{"compound": "CdCo(VO4)2", "space_group": "P-1", "method": "ML-r2SCAN+U", "energy offset ΔE to the next same-spin valence band [eV]": 0.077}
{"compound": "LiNi2Mo2O10H3", "space_group": "C2/m, #12", "method": "ML-r2SCAN+U", "energy offset ΔE to the next same-spin valence band [eV]": 0.049}
{"compound": "Ge6NiFeO8", "space_group": "Pmmm, #47", "method": "ML-r2SCAN+U", "energy offset ΔE to the next same-spin valence band [eV]": 0.020}
{"compound": "Lu6CoF10", "space_group": "Ccc2, #37", "method": "ML-r2SCAN+rVV10", "energy offset ΔE to the next same-spin valence band [eV]": 0.061}
{"compound": "Cs21Zr7CoAg3F48", "space_group": "P-4, #81", "method": "ML-r2SCAN+U", "energy offset ΔE to the next same-spin valence band [eV]": 0.049}
{"compound": "AgMnCrBr6", "space_group": "P-31c, #163", "method": "ML-r2SCAN+U+rVV10", "energy offset ΔE to the next same-spin valence band [eV]": 0.004}
{"compound": "RaTb2MnS5", "space_group": "P-1", "method": "ML-r2SCAN", "energy offset ΔE to the next same-spin valence band [eV]": 0.018}
{"compound": "KLuCoO3", "space_group": "Cmcm, #63", "method": "ML-r2SCAN+U", "energy offset ΔE to the next same-spin valence band [eV]": 0.087}
{"compound": "Ca2UPuF8", "space_group": "I-4, #82", "method": "ML-r2SCAN+U", "energy offset ΔE to the next same-spin valence band [eV]": 0.017}
{"compound": "Li4MnZrO6", "space_group": "C2, #5", "method": "ML-r2SCAN+U", "energy offset ΔE to the next same-spin valence band [eV]": 0.039}
{"compound": "LiRuIrO4", "space_group": "Amm2, #38", "method": "ML-r2SCAN+U", "energy offset ΔE to the next same-spin valence band [eV]": 0.074}
{"compound": "CrMn2O7", "space_group": "P-3, #147", "method": "ML-r2SCAN+U", "energy offset ΔE to the next same-spin valence band [eV]": 0.009}